# Estimates from a network trained on simulations for real and hypothetical materials (not calculations)

Calculations on Mn2Cr2O5F7 (P21/c) with ML-r2SCAN+U yield a bulk modulus of 69 GPa.

Calculations on the Fm3̄m NaF (100)/P4/nmm WO₃ (001) heterointerface with ML-r2SCAN+rVV10 with HSE06 band edges yield a valence offset (film less substrate) of 0.0 eV.

With ML-DFT (PBEsol), we obtain for Cr₂BeSiB₂ (Amm2, #38) a resistivity at 300 K of 31 μΩ cm.

With ML-DFT (r2SCAN), we obtain for NiFe₂SiO₆ (Pna2₁, #33) a hole mass of 6 m_e.